In$_{15}$YCa$_8$O$_{32}$ [R$\bar{3}$m, rhombohedral] was studied in ML-r2SCAN shifted to the HSE06 gap, where its refractive index at 589 nm equals 1.9.